According to ML-HSE06, the (001) surface of AlAsSe3 (space group Pnma) (from the bulk band edges) has an ionization energy of 5.81 eV.